Estimated by a model fitted to DFT

ordered Hf$_{0.5}$Zr$_{0.5}$O$_2$ (Pc, #7), As$_{Zr}$–N$_{O}$ pair, an ordered alloy by estimated HSE -> binding energy E$_b$ for As$_{Zr}$ (q = -3) + N$_{O}$ (q = -1) ⇌ (As$_{Zr}$–N$_{O}$) (q = -4) (positive means attraction) -0.28 eV
antiferrodistortive strontium titanate, C$_{O}$–F$_{O}$ pair by surrogate HSE (remark: shallow levels aren't counted) -> (+/5+) CTL above the VBM 2.6 eV
gallium nitride, V$_{Ga}$–Ni$_{i}$ pair by ML-predicted HSE (remark: shallow levels aren't counted) -> (+/2+) CTL above the VBM 0.11 eV
low quartz (silica), V$_{O}$–Na$_{i}$ pair by ML-HSE (remark: shallow levels aren't counted) -> (−/0) CTL above the VBM 6.55 eV
α-Al2O3 (R-3c), B on Al's site next to Hf on Al's site by ML-estimated HSE -> binding energy E$_b$ for B$_{Al}$ (q = 0) + Hf$_{Al}$ (q = +1) ⇌ (B$_{Al}$–Hf$_{Al}$) (q = +1) (positive means attraction) 0.51 eV
cubic BAs (F-43m), Ca on B's site next to interstitial Be by ML-predicted HSE (remark: shallow levels aren't counted) -> (0/+) CTL above the VBM 0.34 eV
monoclinic zirconia, Hf$_{Zr}$–Sb$_{Zr}$ pair by ML-HSE (remark: shallow levels aren't counted) -> (−/+) CTL above the VBM 3.55 eV
InGaZnO4 (P2/m), Ca on Ga's site next to interstitial F, an ordered alloy by surrogate HSE (remark: shallow levels aren't counted) -> (0/+) CTL above the VBM 0.29 eV
HfO2 (P21/c), vanadium migration by the interstitial mechanism, monoclinic, charge +5 by ML-r²SCAN -> migration barrier 2.17 eV
SiC (P63mc), Zr migration by the vacancy mechanism, 4H, on C's site, paired with a vacancy of C, charge 0 by estimated r²SCAN -> migration barrier 4.77 eV
hafnium silicate (I4$_1$/amd, #141), Te$_{O}$–Cu$_{i}$ pair by estimated HSE (remark: shallow levels aren't counted) -> (+/2+) CTL above the VBM 2.39 eV
cubic indium oxide, Li$_{In}$–N$_{O}$ pair by ML-predicted HSE -> binding energy E$_b$ for Li$_{In}$ (q = 0) + N$_{O}$ (q = +4) ⇌ (Li$_{In}$–N$_{O}$) (q = +4) (positive means attraction) 4.08 eV
2H-tungsten diselenide (P6$_3$/mmc, #194), Fe$_{W}$–Zr$_{W}$ pair by estimated HSE (remark: shallow levels aren't counted) -> (2−/−) CTL above the VBM 0.67 eV
cubic yttrium oxide, Ga$_{Y}$–Se$_{O}$ pair by ML-HSE -> binding energy E$_b$ for n-type limit, E$_F$ = E$_c$ (positive means attraction) 1.06 eV
hexagonal lanthanum oxide, Fe$_{La}$–V$_{La}$ pair by estimated HSE -> binding energy E$_b$ for Fe$_{La}$ (q = +1) + V$_{La}$ (q = 0) ⇌ (Fe$_{La}$–V$_{La}$) (q = +1) (positive means attraction) 0.59 eV
α-quartz GeO2 (P3121), Ge on O's site next to Na on Ge's site by ML-predicted HSE (remark: shallow levels aren't counted) -> (0/+) CTL above the VBM 3.13 eV
zinc-blende Si$_{0.5}$Ge$_{0.5}$, Cr$_{i}$–Mn$_{i}$ pair, an ordered alloy by ML-estimated HSE -> binding energy E$_b$ for E$_F$ = E$_v$ + E$_g$/2 (positive means attraction) 0.69 eV
rutile tin dioxide, V$_{Sn}$–Li$_{i}$ pair by ML-predicted HSE (remark: shallow levels aren't counted) -> (2−/0) CTL above the VBM 1.68 eV
2H-WS2 (P63/mmc), F on S's site next to Te on S's site by estimated HSE (remark: shallow levels aren't counted) -> (−/0) CTL below the CBM 0.31 eV
disilicon dinitride oxide (Cmc2$_1$, #36), Be$_{Si}$–Na$_{Si}$ pair by ML-predicted HSE -> binding energy E$_b$ for Be$_{Si}$ (q = -2) + Na$_{Si}$ (q = -2) ⇌ (Be$_{Si}$–Na$_{Si}$) (q = -4) (positive means attraction) -1.29 eV
beta-gallium oxide (C2/m, #12), Cl$_{O}$–Li$_{Ga}$ pair by ML-HSE (remark: shallow levels aren't counted) -> (−/0) CTL above the VBM 1.33 eV
sphalerite (ZnS), complex formed by C substituting for Zn and B substituting for Zn by ML-predicted HSE (remark: shallow levels aren't counted) -> (+/3+) CTL above the VBM 1.2 eV
TiO2 (I41/amd), Hf migration by the interstitial mechanism, anatase, charge +2 by ML-predicted r²SCAN -> migration barrier 1.6 eV
diamond cubic Si (Fd-3m), interstitial Co next to interstitial Li by ML-estimated HSE -> binding energy E$_b$ for neutral pair from neutral constituents (positive means attraction) 0.27 eV